{"compound": "K(110)/Ca-terminated CaSnO3(010) (orthorhombic perovskite structure) stack", "method": "ML-r²SCAN+rVV10 with HSE06 band edges", "Schottky barrier Φ_n [eV]": 0.1}
{"compound": "RuAl(110) on AlF3(10−10) (rhombohedral trifluoride structure)", "method": "ML-r²SCAN+rVV10 with HSE06 band edges", "Schottky barrier Φ_n [eV]": 2.6}
{"compound": "La(111)/LaAlO3(11−20) (rhombohedral perovskite structure) stack", "method": "ML-r²SCAN+rVV10 with HSE06 band edges", "Schottky barrier Φ_n [eV]": 0.9}
{"compound": "Ga(010)/GaPO4(01−12) (berlinite structure) stack", "method": "ML-r²SCAN+rVV10 with HSE06 band edges", "Schottky barrier Φ_n [eV]": 2.4}
{"compound": "Mo(110)/SiC(110) (zinc blende structure) stack", "method": "ML-r²SCAN+rVV10 with HSE06 band edges", "Schottky barrier Φ_n [eV]": 0.5}
{"compound": "Ta(110)/La2SiO5(100) (X1 oxyorthosilicate structure) stack", "method": "ML-r²SCAN+rVV10 with HSE06 band edges", "Schottky barrier Φ_n [eV]": 1.8}
{"compound": "Fe(110)/LaInO3(100) (orthorhombic perovskite structure) stack", "method": "ML-r²SCAN+rVV10 with HSE06 band edges", "Schottky barrier Φ_n [eV]": 1.0}
{"compound": "Co(0001)/Sr-terminated SrZrO3(010) (orthorhombic perovskite structure) stack", "method": "ML-r²SCAN+rVV10 with HSE06 band edges", "Schottky barrier Φ_n [eV]": 1.8}
{"compound": "Cu(001)/Ga2O3(010) (β-gallia structure) stack", "method": "ML-r²SCAN+rVV10 with HSE06 band edges", "Schottky barrier Φ_n [eV]": 1.3}
{"compound": "Be(0001) on LaInO3(010) (orthorhombic perovskite structure)", "method": "ML-r²SCAN+rVV10 with HSE06 band edges", "Schottky barrier Φ_n [eV]": 1.2}
{"compound": "CuZn(110)/CaWO4(112) (scheelite structure) stack", "method": "ML-r²SCAN+rVV10 with HSE06 band edges", "Schottky barrier Φ_n [eV]": 1.3}
{"compound": "Pd(001)/Li2O(111) (antifluorite structure) stack", "method": "ML-r²SCAN+rVV10 with HSE06 band edges", "Schottky barrier Φ_n [eV]": 4.7}